Estimates, from a fitted model

Each compound, then its ML-estimated band gap [eV]
Ba3Ti2(SiO4)3 | 2.22
CeTmSe3 | 1.10
Ba2PtN2 | 0.65
KSi0.05Sn1.95Se4 | 1.64
Bi3S4Br | 1.28
SmTlAg3Sb3Te8 | 0.42
F2NaS6Sc | 2.37
BaMgSnSe4 | 2.14
K2Si(AuS2)2 (P-1, No. 2) | 3.00
Cs2Sr0.03Zn0.97Ge3S8 | 3.30
Ca2FeClO2.9S0.1 | 2.18
GaAs0.2N0.8 | 1.93
Ba6Na2Sb6S9O7 | 2.17
Rb2NaInF6 | 7.64
Al2GePbSe6 | 2.03
Hf0.1Ge0.9O2 | 4.96
Na2LuNbO5 | 4.37
Zn0.714Ga0.1365B0.0585S | 3.33
Sr0.47Ge0.53Se | 1.53
ZnFeAsO | 0.50
Sr0.3Ba2.7GeS5 (Pnma, No. 62) | 3.02
Pb0.9Ba0.1TiO3 | 3.61
Rb2AgBiBr4.7I1.3 | 2.14
Sn0.99Al0.004In0.016Ga0.02Te | 0.27
LaV2BiO8 | 2.62
K5NaZrFe2F14 | 3.72
Ti2Cu3HSe6 (C2/c, No. 15) | 0.82
Ti3Fe8O18 | 1.97
Cu2Sn0.7Si0.3S3 | 1.34
Bi0.08Gd0.92O0.7H1.6 | 2.18
Li2HgH4Se2O2 | 2.34
Rb2Hg3Te4 | 1.59